According to ML-r²SCAN+rVV10, Cs2(N3)Cl in R-3m has a splitting of the top two valence bands of 0.00 eV.
At the ML-r²SCAN level, LiCoNi2 in Fm-3m, No. 225 shows a net magnetization of 0.78 μ_B/atom.
At the ML-r²SCAN+rVV10 with HSE06 band edges level, Pmmn CrSBr(001) on R-3m Bi2Se3(0001) shows a conduction band offset of CrSBr with respect to Bi2Se3 of 0.5 eV.
According to ML-r²SCAN, Mg5TaFeAg3Rh in P4/mmm, No. 123 has an optical absorption per unit volume of a small spherical particle in water between 700 and 1350 nm of 3.7 μm²/μm³.
At the ML-r²SCAN level, YTiSnN in P63mc, No. 186 shows an optical absorption per unit volume of a small spherical particle in water between 700 and 1350 nm of 6.0 μm²/μm³.
According to ML-HSE, V_N in Sn3N4 in Fd-3m, No. 227 (remark: further charges may be stable) has an E_CBM - E(-/0) of 0.0 eV.
At the ML-r²SCAN+rVV10 shifted to the HSE06 gap level, C10H7Br2NO3S in P-1 shows a photovoltaic efficiency limit of a 0.5 μm film from direct optical transitions of 0 %.
At the ML-r²SCAN+U level, LiZnCoF6 in P42nm shows a Curie-Weiss temperature θ_CW of -33 K.